ML-r²SCAN+rVV10 predicts that CaPtO3(110) (Cmcm) covered by BaSiN2(010) (Cmce) (remark: this method failed a lab check) has a work of separation of 1.5 J/m².
ML-r²SCAN+rVV10 gives AlGaN2(100) (Pmc21) [wurtzite (11-20)] covered by RuGa2(111) (Fddd) (remark: this method failed a lab check) a work of separation of 1.9 J/m².
ML-r²SCAN+rVV10 gives AlAs(110) (F-43m) covered by CaGeN2(101) (I-42d) (remark: this method failed a lab check) a work of separation of 1.4 J/m².
ML-r²SCAN+rVV10 gives Si(110) (Fd-3m) covered by ScS(100) (Fm-3m), fit 2 (remark: this method failed a lab check) a work of separation of 1.5 J/m².
ML-r²SCAN+rVV10 predicts that InP(100) (F-43m) covered by Fe(110) (Im-3m), fit 2 (remark: this method failed a lab check) has a work of separation of 3.0 J/m².
ML-r²SCAN+rVV10 gives BN(110) (F-43m) covered by NaBr(110) (Fm-3m) (remark: this method failed a lab check) a work of separation of 0.3 J/m².
ML-r²SCAN+rVV10 gives RbTbSe2(0001) (R-3m) covered by Se(10-10) (P3121) (remark: this method failed a lab check) a work of separation of 0.3 J/m².
ML-r²SCAN+rVV10 gives Sr3SiO5(101) (P4/ncc) covered by Sn(110) (I41/amd) (remark: this method failed a lab check) a work of separation of 1.0 J/m².
ML-r²SCAN+rVV10 predicts that ZrSiO4(110) (I41/amd) covered by La2Zr2O7(110) (Fd-3m) (remark: this method failed a lab check) has a work of separation of 1.0 J/m².
ML-r²SCAN+rVV10 predicts that P4mm PbTiO3(100) on P6/mmm Li3N(10-10) (remark: this method failed a lab check) has a work of separation of 2.1 J/m².
ML-r²SCAN+rVV10 predicts that P63mc BeO(10-10) on Fdd2 Ba3P4(110) (remark: this method failed a lab check) has a work of separation of 0.7 J/m².
ML-r²SCAN+rVV10 gives PdGa(100) (P213) covered by NdHg(110) (Pm-3m) (remark: this method failed a lab check) a work of separation of 2.3 J/m².
ML-r²SCAN+rVV10 gives Gd2O3(110) (Ia-3) covered by BN(0001) (P63/mmc) (remark: this method failed a lab check) a work of separation of 0.5 J/m².
ML-r²SCAN+rVV10 gives MgSc2S4(100) (Fd-3m) covered by Na(100) (Im-3m) (remark: this method failed a lab check) a work of separation of 1.0 J/m².
ML-r²SCAN+rVV10 gives CuGaTe2(110) (I-42d) covered by Pd(111) (Fm-3m) (remark: this method failed a lab check) a work of separation of 2.2 J/m².
ML-r²SCAN+rVV10 gives AgCd2GaS4(110) (Pmn21) covered by MgBr2(0001) (P-3m1), fit 2 (remark: this method failed a lab check) a work of separation of 0.2 J/m².
ML-r²SCAN+rVV10 predicts that CuInS2(101) (I-42d) covered by HfO2(111) (Fm-3m), fit 2 (remark: this method failed a lab check) has a work of separation of 0.7 J/m².
ML-r²SCAN+rVV10 gives SrMg2As2(0001) (P-3m1) covered by Ti2AlC(0001) (P63/mmc) (remark: this method failed a lab check) a work of separation of 1.9 J/m².
ML-r²SCAN+rVV10 gives As2Te3(001) (C2/m) covered by Al2O3(01-12) (R-3c) (remark: this method failed a lab check) a work of separation of 0.4 J/m².
ML-r²SCAN+rVV10 predicts that F-43m TiNiSn(110) on Pm-3m YMg(100), fit 2 (remark: this method failed a lab check) has a work of separation of 2.8 J/m².
ML-r²SCAN+rVV10 predicts that Fm-3m PbS(110) on C2/m Ni3Sn4(001) (remark: this method failed a lab check) has a work of separation of 1.0 J/m².
ML-r²SCAN+rVV10 predicts that BP(111)B (F-43m) covered by MoTe2(001) (P21/m) (remark: this method failed a lab check) has a work of separation of 0.5 J/m².
ML-r²SCAN+rVV10 predicts that Ca3Ti2O7(110) (Cmc21) covered by VIr3(110) (Pm-3m) (remark: this method failed a lab check) has a work of separation of 2.2 J/m².
ML-r²SCAN+rVV10 predicts that Im-3m Ta(110) on I-42d CuAlS2(101) (remark: this method failed a lab check) has a work of separation of 2.4 J/m².